Task: estimate the ML-r2SCAN+rVV10 result for LiIn2PS2 in I-4m2, #119 (evaluated at temperature T = 300 K).
Answer: phonon thermal conductivity of the isotopically pure crystal 14.3 W/m-K

Task: estimate the ML-r2SCAN+rVV10 result for amorphous GaGeTe (atomic ratio Ga:Ge:Te = 22:12:66) (remark: a learned potential made the glass).
Answer: density 5.37 g/cm³

Task: estimate the ML-DFT-r2SCAN result for Li2LaPuO2Se2 in P4mm.
Answer: electron effective mass m* 10.8 mₑ

Task: estimate the ML-r2SCAN+rVV10 result for Sr3La9Se12O4 in P-6m2, #187.
Answer: heat of formation -2.71 eV per atom

Task: estimate the ML-DFT-r2SCAN result for amorphous Ge–Ta–O (24.7 at.% Ge, 7.4 at.% Ta and 67.9 at.% O) (remark: a learned potential made the glass).
Answer: per-atom formation energy -2.33 eV per atom

Task: estimate the ML-DFT-HSE06 result for the (010) surface plane of Ge2Sb2S5 in P2_1/c, #14 (from the bulk band edges).
Answer: ionization potential 5.75 eV

Task: estimate the ML-DFT-r2SCAN result for V2C on O-terminated diamond(001).
Answer: interface energy per unit area -2.78 J/m2

Q: What does ML-DFT-r2SCAN give for NaZnRu4As4 in P4mm?
A: The bulk modulus K is 74 GPa.